Compound	Symmetry	Case	Functional	Remark	Result
TaAuGa	P63/mmc	neutral Ga vacancy, Ga-rich	ML-r2SCAN	-	defect formation enthalpy ΔH_f 1.2 eV
platinum diselenide monolayer in contact with ruthenium (11-20)	-	-	ML-r²SCAN+rVV10 with HSE06 band edges	this method failed a lab check	electron Schottky barrier 1.5 eV